# Properties predicted by machine learning for known or invented materials

At the ML-r²SCAN+rVV10 level, the monolayer tin diselenide/platinum (110) interface shows a work of adhesion W$_{adh}$ for rigid separation of 2.59 J/m^2.

According to ML-r²SCAN+U, CaAl$_{2}$CrTeP$_{2}$O$_{13}$ in Cc, no. 9 (at 300 kelvin) has a κ$_{lat}$ without phonon-isotope scattering of 3.3 W/(m·K).